{"compound": "NbCa₂LaN₄", "space_group": "Pmn2₁", "system": "substitutional O impurity at the N site, under the most favorable growth conditions for the defect", "method": "ML-r2SCAN with HSE06 band edges", "remark": "further charges may be stable", "formation energy (EF = Eg/2) [eV]": 0.1}
{"compound": "SnBaTe₂", "space_group": "R3̄m", "system": "calculated at 300 K", "method": "ML-r2SCAN+rVV10", "lattice thermal conductivity κ_pure of isotopically pure material [W/m·K]": 0.9}
{"compound": "bilayer SnBr4O12", "method": "ML-r2SCAN+rVV10", "remark": "this method failed a lab check", "W_sep [J/m2]": 0.46}
{"compound": "cubic hafnium oxide (110) on RbSmO₂(101̄4)", "method": "ML-r2SCAN+rVV10 with HSE06 band edges", "remark": "4f levels left out", "valence band discontinuity ΔEv (positive if higher in HfO₂) [eV]": 0.4}
{"compound": "KCuBeTiSe3S", "space_group": "Ama2", "system": "temperature: 300", "method": "ML-DFT-r2SCAN", "κL (avg., isotopically pure, 300 K, r2SCAN-BTE) [W/m·K]": 0.9}
{"compound": "amorphous Sc₀.₄₈Al₀.₃₅B₀.₁₇O₁.₅", "method": "ML-r2SCAN with HSE06's shift", "remark": "a learned potential made the glass; this method failed a lab check", "estimated Tauc gap [eV]": 5.8}
{"compound": "amorphous Se₀.₇₉Ge₀.₁₇Sn₀.₀₄", "method": "ML-DFT-r2SCAN", "remark": "a learned potential made the glass", "static relative permittivity": 9}
{"compound": "GaNaSiSe₄", "space_group": "I4̄", "system": "Na-on-Ga antisite", "method": "ML-DFT-HSE06", "remark": "further charges may be stable", "(+/0) charge transition level above the VBM [eV]": 0.6}